# Approximate values from a learned model (not simulated directly)

ML-r2SCAN meta-GGA run on AgCd(NO2)3 (#146) finished: birefringence = 0.04
ML-r2SCAN meta-GGA run on TiTa4B10 (#191) finished: elastic constant (C44) = 237 GPa
ML-HSE06 hybrid DFT run on Sr2MgUO6 (P21/c) finished: predicted least direct gap = 4.1 eV
ML-r²SCAN shifted to the HSE06 gap run on Be3BN3 (P-4) finished: birefringence at long wavelengths = 0.07
ML-r2SCAN meta-GGA run on Ba5(BO3)3Br (#20) finished: largest longitudinal d = 3 pC/N
ML-r²SCAN shifted to the HSE06 gap run on Ag2B4O7 (P-1) finished: efficiency of an ideal solar cell 0.5 μm thick by direct absorption = 0 %
ML-r2SCAN meta-GGA run on InAl7N8 (Cm) finished: hole polaron binding = 204 meV
ML-r²SCAN+rVV10 run on CeW2O6 (#14) finished: density = 8.9 g/cm³
ML-r2SCAN meta-GGA run on La3Ga5O12 (#230) finished: isochoric specific heat at 298 K = 0.41 J/(g K)
ML-r²SCAN+U run on Y3Cu4Sn13 (#223) finished: net moment = 0.00 μB per atom
ML-r2SCAN meta-GGA run on NaZrVO5(100) slab (#15) finished: filled surface states above valence top = 0.33 eV
ML-r²SCAN+rVV10 run on NaMn3S6 (#164) finished: largest atomic moment = 3.5 μB
ML-r2SCAN meta-GGA run on Ba2CuV3 (#69) finished: interband ε2 (3 eV) = 12
ML-r²SCAN+rVV10 run on film of Ti2AlN(0001) on Ni3Si(100) finished: contact potential = -0.2 eV
ML-r2SCAN meta-GGA run on Y2AuZn (#6) finished: sunlight absorbed by an opaque piece = 39 %
ML-r2SCAN meta-GGA run on BaIn2Si3O10 (#11) finished: vibrational free energy (100 K) = 82 meV/atom